{"compound": "AgPd4MgO8", "space_group": "Cm", "method": "ML-r²SCAN", "modulus of rigidity (G) [GPa]": 38.2}
{"compound": "SrY2O4", "space_group": "#63", "system": "yttrium-on-strontium antisite defect", "method": "ML-DD-RSH-CAM", "remark": "further charges may be stable", "(+1/0) defect level above the top of the valence band [eV]": 5.94}
{"compound": "SrLaTiNbO4N2", "space_group": "#4", "method": "ML-HSE06", "εs": 93}
{"compound": "YTeBr", "space_group": "#59", "method": "ML-r2SCAN+rVV10", "estimated Eg [eV]": 1.65}